Estimated by a model fitted to DFT

We ran ML-predicted r²SCAN+rVV10 on P6_3/mmc Be (10-11) covered by Pnnm PtGe2 (010) and found that its ideal work of separation (W_sep) is 2.21 J/m2. When Pm-3m ZrIr3(100) on Fd-3m HfMo2(100) is calculated with ML-predicted r²SCAN+rVV10, the ideal work of separation (W_sep) is 6.12 J/m2. We ran ML-predicted r²SCAN+rVV10 on Pm-3n V3Sn (110) covered by P4_2/mnm MoO2 (100) and found that its ideal work of separation (W_sep) is 4.18 J/m2. We ran ML-predicted r²SCAN+rVV10 on P4_2/mnm GeO2 (110) covered by R-3 Ba2BiSbO6 (01-12) and found that its ideal work of separation (W_sep) is 0.92 J/m2. When I4_1md TaAs (103) covered by P6_3/mmc Ru (0001) is calculated with ML-predicted r²SCAN+rVV10, the ideal work of separation (W_sep) is 3.41 J/m2. When Fm-3m Yb(111) on P3221 CaIr2P2(0001) is calculated with ML-predicted r²SCAN+rVV10 (remark: this method failed a lab check: work of separation), the ideal work of separation (W_sep) is 2.46 J/m2. We ran ML-predicted r²SCAN+rVV10 on P31c Ge3N4 (10-10) covered by F-43m InAs (110) and found that its ideal work of separation (W_sep) is 1.53 J/m2. When P6_3/mmc Mg (10-10) covered by Pm-3m TmAu (110) is calculated with ML-predicted r²SCAN+rVV10, the ideal work of separation (W_sep) is 1.74 J/m2. We ran ML-predicted r²SCAN+rVV10 on Pnma Sb2S3 (100) covered by Fm-3m Mg2Si (110) and found that its ideal work of separation (W_sep) is 0.87 J/m2. When Pm-3m YPt3(110) on I41/a BaAu2O4(110) is calculated with ML-predicted r²SCAN+rVV10 (remark: this method failed a lab check: work of separation), the ideal work of separation (W_sep) is 2.44 J/m2. We ran ML-predicted r²SCAN+rVV10 on Cc Cu2SiS3 (010) covered by Fd-3m Bi2Ru2O7 (110) (remark: this method failed a lab check: work of separation) and found that its ideal work of separation (W_sep) is 1.87 J/m2. We ran ML-predicted r²SCAN+rVV10 on R-3c Cr2O3 (01-12) covered by Cmcm HfSi2 (010) (remark: this method failed a lab check: work of separation) and found that its ideal work of separation (W_sep) is 2.96 J/m2. We ran ML-predicted r²SCAN+rVV10 on R-3 ScCl3 (0001) covered by P6_3/mmc Ho (10-10) (remark: this method failed a lab check: work of separation) and found that its ideal work of separation (W_sep) is 0.6 J/m2. When Pm-3m TbHg(111) on P-6m2 GaSe(0001) is calculated with ML-predicted r²SCAN+rVV10 (remark: this method failed a lab check: work of separation), the ideal work of separation (W_sep) is 1.28 J/m2. When P-4m2 Ga2AsP (112) [zincblende (110)] covered by Pnma NdRhO3 (100) is calculated with ML-predicted r²SCAN+rVV10, the ideal work of separation (W_sep) is 1.84 J/m2. We ran ML-predicted r²SCAN+rVV10 on Pm-3m CsPbBr3 (110) covered by P2_13 RhSi (110) (remark: this method failed a lab check: work of separation) and found that its ideal work of separation (W_sep) is 0.51 J/m2.